Surrogate-model predictions

Task: estimate the estimated HSE06 result for a single Ta atom replacing Sn directly beside one Fe atom in place of a host Sn atom in tetragonal rutile SnO2.
Answer: stabilization energy of the pair in Fe_Sn(0) + Ta_Sn(+1) → Fe_Sn–Ta_Sn(+1) 0.21 eV